ML-r2SCAN with HSE06 band edges gives a film of PdGa5 on ZnTe(001) (remark: this method failed a lab check) an electron barrier of 1.04 eV.
ML-HSE06 hybrid DFT gives the (010) face of CrMg4LiF12 (P2_12_12, no. 18) (from the bulk band edges) an ionization energy of 9.53 eV.